Estimates, from a fitted model

For each compound: ML-estimated elastic stiffness constant C12 [GPa]; ML-estimated heat of formation [eV/atom]; ML-estimated bulk modulus [GPa]
cubic CuF (copper(I) fluoride) (Fm-3m, no. 225): 65 -1.18 67
HoAg2Sn: 74 -0.47 82
TlZnF3 (Pm-3m): 58 -2.31 79
tetragonal CdN2 (P41212, no. 92): 52 0.28 64
Ti0.98Ga0.02: 90 -0.05 105
Fe0.21Ge0.79: 42 -0.03 107
Ir0.493Ge0.087Rh0.36Se2: 63 -0.48 113
ScNi2O2C: 130 -1.49 168
Y3Sn: 36 -0.56 53
Sn3W: 72 0.06 96
Ca2.1Sr0.9N2: 48 -0.89 70
Pd3Rh: 180 0.04 203
Cu3PdI2O9: 40 -0.62 44.8
Sr0.3Ba0.7: 8 -0.04 10.1
Mo0.21V0.79: 140 -0.07 184
Ba1.6Ca0.4IrO4: 90 -2.26 123
CrGeRu: 140 -0.23 180
Eu0.9Ba0.1O: 43 -3.13 102
Ga0.03Co0.97: 160 -0.01 180
hexagonal MoC (molybdenum monocarbide) (P-6m2, no. 187): 230 -0.21 357
SrAl14Ni3O25: 150 -3.15 209
hexagonal Re0.92Fe0.08 (P63/mmc, no. 194): 260 -0.04 369
Rb3Cr2PO7: 36 -2.38 49.1
Nb0.21Ti0.79: 90 -0.03 110